1. glassy Ni67Si26Cu7: ML-r²SCAN (remark: a learned potential made the glass) formation energy relative to the pure elements -0.31 eV atom⁻¹
2. Te49Se39Ga12 glass: ML-r²SCAN+rVV10 (remark: a learned potential made the glass) formation energy relative to the pure elements -0.08 eV atom⁻¹
3. Y40Se32Te28 glass: ML-r²SCAN+rVV10 (remark: a learned potential made the glass) formation energy relative to the pure elements -1.46 eV atom⁻¹
4. glassy Al57P32Ti11: ML-r²SCAN (remark: a learned potential made the glass) formation energy relative to the pure elements -0.37 eV atom⁻¹
5. SnO2-ZnO-Ta2O5 glass (18.4 mol% ZnO and 8.1 mol% Ta2O5, balance SnO2): ML-r²SCAN+rVV10 (remark: a learned potential made the glass) formation energy relative to the pure elements -1.94 eV atom⁻¹
6. amorphous Hf61Zr21Lu11Si7 oxynitride with 29% N: ML-r²SCAN+rVV10 (remark: a learned potential made the glass) formation energy relative to the pure elements -3.06 eV atom⁻¹
7. La0.92Al0.08OxNy glass (N/(N+O) = 0.3): ML-r²SCAN+rVV10 (remark: a learned potential made the glass) formation energy relative to the pure elements -2.89 eV atom⁻¹
8. Si0.56Y0.31Mg0.13OxNy glass (N/(N+O) = 0.55): ML-r²SCAN+rVV10 (remark: a learned potential made the glass) formation energy relative to the pure elements -2.20 eV atom⁻¹